Estimates for ideal, clean interfaces

Compound & Method & Remark & Ideal work of separation (W_sep) [J m-2] \\
\hline
bcc Nb(110) deposited on tetragonal CuInSe2(103) & ML-r2SCAN+rVV10 & this method failed a lab check: work of separation & 2.76 \\
Pa-3 PdAs2(100) on I-42d AgGaSe2(101) & ML-r2SCAN+rVV10 & this method failed a lab check: work of separation & 0.85 \\